Crystal & Symmetry & Theory & Free-carrier plasma frequency [eV] \\
\hline
GaScCa2C & #123 & ML-r2SCAN meta-GGA & 3.00 \\
SnMn8V3 & #156 & ML-r2SCAN meta-GGA & 1.32 \\